Values estimated by a neural network for materials that may not exist

Calculations on Fe3Si on Si(001), with segregated W with ML-DFT (r2SCAN) yield an interfacial energy of 1.98 J/m^2.

With ML-DFT (r2SCAN), we obtain for AlGaN<sub>2</sub>(10-10) with a Ti<sub>3</sub>Ga overlayer an interfacial energy of -0.76 J/m^2.

With ML-DFT (r2SCAN), we obtain for GaN(10-10) with a Pt<sub>3</sub>In overlayer an interfacial energy of 1.25 J/m^2.

Calculations on GaSb(110) with a RhSn<sub>2</sub> overlayer with ML-DFT (r2SCAN) yield an interfacial energy of 0.65 J/m^2.